Neural-network predictions for real and hypothetical materials

We ran ML-r²SCAN on Mg$_2$TiAl$_4$Ir$_6$Ru$_3$ (R3m) (remark: probably metallic, and in good metals electrons carry most of the heat) and found that its minimum lattice thermal conductivity is 1.1 W/mK.
We ran ML-r²SCAN on YGaGe (P3m1) (remark: probably metallic, and in good metals electrons carry most of the heat) and found that its minimum lattice thermal conductivity is 0.77 W/mK.
We ran ML-r²SCAN on BaMgPdO3 (C2/m) and found that its minimum lattice thermal conductivity is 1.0 W/mK.
When Co$_4$Ni (I4/m) is calculated with ML-r²SCAN (remark: probably metallic, and in good metals electrons carry most of the heat), the minimum lattice thermal conductivity is 1.4 W/mK.
We ran ML-r²SCAN on Y$_2$IrSiC (P4/mmm) (remark: probably metallic, and in good metals electrons carry most of the heat) and found that its minimum lattice thermal conductivity is 0.9 W/mK.
When BaAu$_9$Bi$_2$ (R$\bar{3}$m) is calculated with ML-r²SCAN (remark: probably metallic, and in good metals electrons carry most of the heat), the minimum lattice thermal conductivity is 0.36 W/mK.
We ran ML-r²SCAN on Ba$_6$SiSnO$_{10}$ (P$\bar{1}$) and found that its minimum lattice thermal conductivity is 0.77 W/mK.
We ran ML-r²SCAN on Zr$_4$O (P2$_1$/m) (remark: probably metallic, and in good metals electrons carry most of the heat) and found that its minimum lattice thermal conductivity is 0.9 W/mK.
We ran ML-r²SCAN on Ag$_4$OIn$_2$ (R$\bar{3}$m) (remark: probably metallic, and in good metals electrons carry most of the heat) and found that its minimum lattice thermal conductivity is 0.52 W/mK.
When CoRhInGa (F$\bar{4}$3m) is calculated with ML-r²SCAN (remark: probably metallic, and in good metals electrons carry most of the heat), the minimum lattice thermal conductivity is 0.9 W/mK.
When MgScNiO$_4$ (P4$_1$22) is calculated with ML-r2SCAN+U, the minimum lattice thermal conductivity is 1.8 W/mK.
We ran ML-r2SCAN+rVV10 on In$_3$Te$_2$S$_2$ (C2/m) (remark: probably metallic, and in good metals electrons carry most of the heat) and found that its minimum lattice thermal conductivity is 0.46 W/mK.
When Y$_6$PtP$_2$Te$_3$ (P$\bar{3}$m1) is calculated with ML-r²SCAN (remark: probably metallic, and in good metals electrons carry most of the heat), the minimum lattice thermal conductivity is 0.61 W/mK.
We ran ML-r²SCAN on ScRhAg$_4$ (F$\bar{4}$3m) (remark: probably metallic, and in good metals electrons carry most of the heat) and found that its minimum lattice thermal conductivity is 0.69 W/mK.
We ran ML-r²SCAN on La$_2$Cl$_3$F$_3$ (P$\bar{1}$) and found that its minimum lattice thermal conductivity is 0.68 W/mK.
When Sr2Ca3Rh5Sn (P-6m2) is calculated with ML-r²SCAN (remark: probably metallic, and in good metals electrons carry most of the heat), the minimum lattice thermal conductivity is 0.57 W/mK.
When Ti$_2$NbV$_2$B$_6$ (Cmmm) is calculated with ML-r²SCAN (remark: probably metallic, and in good metals electrons carry most of the heat), the minimum lattice thermal conductivity is 2.8 W/mK.
We ran ML-r²SCAN on double perovskite La$_2$MgZrO$_6$ and found that its minimum lattice thermal conductivity is 1.3 W/mK.
When Ca$_2$CuGa$_7$ (P4mm) is calculated with ML-r²SCAN (remark: probably metallic, and in good metals electrons carry most of the heat), the minimum lattice thermal conductivity is 0.75 W/mK.
We ran ML-r²SCAN on ZrBaAs2 (P63mc) (remark: probably metallic, and in good metals electrons carry most of the heat) and found that its minimum lattice thermal conductivity is 0.56 W/mK.
We ran ML-r²SCAN on KTa$_{14}$Nb$_8$Bi$_4$ (P4/mmm) (remark: probably metallic, and in good metals electrons carry most of the heat) and found that its minimum lattice thermal conductivity is 0.47 W/mK.
When CoGa3O6 (R3) is calculated with ML-r2SCAN+U, the minimum lattice thermal conductivity is 2.0 W/mK.
When ordered LaGa$_{0.75}$Al$_{0.25}$ (Pmm2) is calculated with ML-r²SCAN (remark: probably metallic, and in good metals electrons carry most of the heat), the minimum lattice thermal conductivity is 0.46 W/mK.
When BaRhMo$_3$ (I4mm) is calculated with ML-r²SCAN (remark: probably metallic, and in good metals electrons carry most of the heat), the minimum lattice thermal conductivity is 0.63 W/mK.